Values estimated by a neural network for possibly hypothetical materials (not simulated directly)

- Zn2Ag6BAs2S12O (R3m): ML-r2SCAN+rVV10 imaginary dielectric function ε2 (interband only) at 1.25 eV 1.91